Surrogate-model predictions

## monoclinic hafnium oxide (P2_1/c), N interstitial neighboring Se replacing O (N(i)–Se(O))
ML-HSE06 hybrid DFT results
Eb for Se(O) (q = 0) + N(i) (q = -1) -> (Se(O)–N(i)) (q = -1) (energy cost of separating the pair): 0.28 eV

## α-SnO (P4/nmm), P on Sn's site next to a vacancy of O
ML-predicted HSE06 hybrid DFT results
Eb for Fermi energy at the valence band edge (energy cost of separating the pair): 0.25 eV

## HZO (Pc), Sr replacing Zr neighboring antisite O on the Zr sublattice (Sr(Zr)–O(Zr)), chemically ordered alloy
surrogate HSE06 hybrid DFT results
remark: shallow levels aren't counted
charge-state transition level (4-/5-) referenced to the VBM: 4.49 eV

## α-quartz SiO2 (P3221), Hf on Si's site next to Y on Si's site
estimated HSE06 hybrid DFT results
remark: shallow levels aren't counted
charge-state transition level (+/0) referenced to the VBM: 1.18 eV

## aluminum nitride, C interstitial neighboring Te replacing N (C(i)–Te(N))
estimated HSE06 hybrid DFT results
Eb for Te(N) (q = +1) + C(i) (q = +2) -> (Te(N)–C(i)) (q = +3) (energy cost of separating the pair): -0.39 eV

## 4H-silicon carbide, Zr replacing C neighboring Re replacing C (Zr(C)–Re(C))
ML-predicted HSE06 hybrid DFT results
remark: shallow levels aren't counted
charge-state transition level (5+/4+) referenced to the VBM: 0.11 eV

## InGaZnO4 (P2/m), Cd on Ga's site next to Cd on Ga's site, an ordered alloy
ML-predicted HSE06 hybrid DFT results
Eb for Fermi energy at the conduction band edge (energy cost of separating the pair): -0.41 eV

## rutile SnO2 (P42/mnm), N on O's site next to interstitial N
estimated HSE06 hybrid DFT results
Eb for N(O) (q = 0) + N(i) (q = +1) -> (N(O)–N(i)) (q = +1) (energy cost of separating the pair): 1.3 eV

## wurtzite GaN (P63mc), Hf on Ga's site next to interstitial Cr
ML-estimated HSE06 hybrid DFT results
Eb for Fermi energy at mid-gap (energy cost of separating the pair): -0.32 eV

## titanium dioxide (P4_2/mnm), Mn(i) diffusion, rutile, charge state +2
surrogate r2SCAN meta-GGA results
migration barrier: 0.84 eV

## aluminum arsenide, As-vacancy-assisted migration of As-site C, charge state +2
estimated HSE06 hybrid DFT results
migration barrier: 2.39 eV

## magnesium oxide, P replacing O neighboring K replacing Mg (P(O)–K(Mg))
ML-HSE06 hybrid DFT results
remark: shallow levels aren't counted
charge-state transition level (2+/0) referenced to the VBM: 1.92 eV

## zirconium silicate (I4_1/amd), Ti replacing Si neighboring Cu replacing Zr (Ti(Si)–Cu(Zr))
estimated HSE06 hybrid DFT results
Eb for neutral defects (energy cost of separating the pair): 0.57 eV

## cubic boron arsenide (F-43m), Si replacing B neighboring Li replacing B (Si(B)–Li(B))
ML-predicted HSE06 hybrid DFT results
Eb for neutral defects (energy cost of separating the pair): 2.02 eV

## calcium fluoride (Fm-3m), Ca-vacancy-assisted migration of Ca-site Be, fluorite-type, charge state -2
surrogate r2SCAN meta-GGA results
migration barrier: 1.42 eV

## zinc oxide, Cu replacing Zn neighboring C replacing Zn (Cu(Zn)–C(Zn))
ML-HSE06 hybrid DFT results
remark: shallow levels aren't counted
charge-state transition level (2+/+) referenced to the VBM: 1.82 eV